Rough figures, taken from calculations and perturbed at random.

The approximate HSE06 + spin-orbit coupling number for the segregation energy from the bulk of As substituting for Si in plane 5 (site 1, 4 Si neighbors) at the a-Ti0.50Si0.50/Si interface, sample 3 is -0.3 eV.
System: In0.625Al0.375As0.5625P0.4375/InP on InP(110); functional: approximate HSE06 + spin-orbit coupling; hole barrier from the first layer into the second: 0.2 eV.
According to approximate r2SCAN (VASP, relaxed), the segregation energy from the bulk for substitutional Ga on Si site 1 (2 Ge and 2 Si neighbors) in layer 1 of the a-Ti0.50(Si,Ge)0.50/Si0.5Ge0.5 interface (sample 13) equals about -0.38 eV.
Modelling N-site S complexed with a N interstitial in wurtzite gallium nitride (P63mc, no. 186) (remark: the host may rearrange around S_N–N_i(+2)) with approximate hybrid DFT (HSE06), one finds that the transition level below conduction band (+2/+1) is 2.6 eV.
Approximate hybrid DFT (HSE06) | Sn substituting for Ge or Si at the Si0.5Ge0.5/Si(001) heterointerface (1.69·10¹⁴ at./cm²) (remark: the alloy is an ordered stand-in) | segregation energy (from the interior of Si0.5Ge0.5) | about 0.0 eV
Question: For the Cu(Ge) alloy at 750 K, what is the free energy of segregation to grain boundaries in approximate DFT (r2SCAN)? Answer: -0.36 eV.
The approximate r2SCAN+rVV10 with HSE06 band edges result for the electron barrier from the lower sheet into the upper of 1L-Mo0.5W0.5Te2/1L-MoSTe is -0.34 eV.
As for Cu migration by the vacancy mechanism in Rh (Fm-3m, fcc, on Rh's site, paired with a vacancy of Rh), the solute-vacancy binding energy (positive if they attract) with approximate DFT (r2SCAN) comes out at -0.03 eV.
The approximate HSE06 + spin-orbit coupling data give the hole barrier from the first layer into the second for In0.9375Al0.0625As0.5P0.5/In0.4375Ga0.5625As0.5625P0.4375 on InP(001) as about -0.07 eV.
The approximate r2SCAN+rVV10 value of the work of separation for Au(111) deposited on Sn-terminated SrSnO3(010) (remark: this method failed a lab check: a work of adhesion's change between two substrates) is 1.2 J/m².
The approximate DFT (r2SCAN) number for the segregation energy (from the interior of Ge) of substitutional P on Ge or Si sites at the Si0.5Ge0.5/Ge(001) interface (0.78·10¹⁴ at./cm²) (remark: the alloy is an ordered stand-in) is about -0.2 eV.
The approximate hybrid DFT (HSE06) functional places the segregation energy (from the interior of Ge) for Li as an interstitial at the interface of GaAs on Ge(110) (1.46×10¹⁴ per cm²) at about 0.0 eV.
According to approximate hybrid DFT (HSE06), the binding energy (positive if they attract) (between neutral defects) for Si-site As complexed with Si-site Zr in low quartz (silica) equals 0.2 eV.
In the case of Al-site B complexed with Al-site Li in wurtzite aluminum nitride (remark: the host may rearrange around B_Al–Li_Al(+2); the host may rearrange around B_Al–Li_Al(+1)), the transition level above valence band (+2/+1) from approximate DFT (r2SCAN) is about -0.6 eV.
We consider R32 Ni3Se2(10-11) on Pnma YF3(010) (remark: this method failed a lab check: work of separation), for which the approximate r2SCAN+rVV10 work of separation is 0.59 J/m².
